At the ML-HSE06+SOC level, the In$_{0.75}$Ga$_{0.25}$P–InP heterointerface, strained to GaSb (110) (remark: this method failed a lab check) shows an electron barrier from the first layer into the second of 0.1 eV. At the ML-r²SCAN with HSE06's shift level, amorphous Mg61La17P12Ba10 oxide (remark: a learned potential made the glass; this method failed a lab check) shows an estimated Tauc gap of 5.3 eV. According to ML-r²SCAN and r²SCAN+rVV10, silver scandium iron selenide (Ag$_{2}$ScFeSe$_{4}$) (I$\bar{4}$) has an electronic permittivity of 8. According to ML-r²SCAN+rVV10, Ni(001) bonded to TiO2-terminated BaTiO$_{3}$(001) (remark: this method failed a lab check) has a work of separation of 2.1 J/m². According to ML-DFT (r2SCAN), a (0001)-oriented surface of hafnium beryllium carbide (Hf$_{4}$Be$_{2}$C$_{5}$) (P$\bar{3}$m1) has a surface energy of 1.8 J/m². According to an ML model of the study of adsorption in HSE06+D4 (starting from r²SCAN+rVV10's structures), a (10$\bar{1}$1)-oriented surface of barium indium antimonide (BaIn$_{2}$Sb$_{2}$) (P6$_{3}$/mmc) has an adsorption energy of COOH by HSE06+D4 of -0.9 eV. According to ML-DFT (r2SCAN), ScRuTiAl (P4mm) has a bulk modulus of 131 GPa. According to ML-DFT (r2SCAN), Ba2Ag3RuF13 (P-1) has a shear modulus of 15 GPa. According to ML-r²SCAN+rVV10 with HSE06 band edges, F on O's site in Ge2H5NaO6P2Zn (P21/c) (remark: further charges may be stable) has a transition level above valence band (+1/0) of 2.8 eV. At the ML-r²SCAN+rVV10 with HSE06 band edges level, Pm-3n Mo3Ge(100) on I-4 ZnIn2Se4(001), fit 2 (remark: this method failed a lab check) shows an electron barrier of 0.6 eV. According to ML-r²SCAN+rVV10, Rh(111) bonded to rock salt-type TaN(110) (remark: this method failed a lab check) has a work of separation of 4.8 J/m². At the ML-DFT (r2SCAN) level, Hf$_{4}$GaB$_{2}$P (Imm2) shows a plasma frequency of 3.8 eV. According to ML-DFT (r2SCAN), a (101)-oriented surface of La$_{4}$GeSe$_{3}$ (I4/mmm) has a work function of 2.3 eV. According to ML-r²SCAN with HSE06 band edges, a Se-on-Hf antisite (Se$_\text{Hf}$) in Tb$_{2}$Hf$_{2}$O$_{5}$Se$_{2}$ (I4/mmm) (remark: further charges may be stable; 4f levels left out) has a transition level above valence band (+1/0) of 0.4 eV. At the ML-r²SCAN with hybrid band edges level, the amorphous Al$_{0.6}$N$_{0.4}$O$_{1.3}$/WS$_{2}$ monolayer interface (remark: a learned potential made the glass; this method failed a lab check) shows an electron barrier of 1.4 eV. According to ML-DFT (r2SCAN), Ca3Zn4 (Immm) has a plasma frequency of 4.8 eV.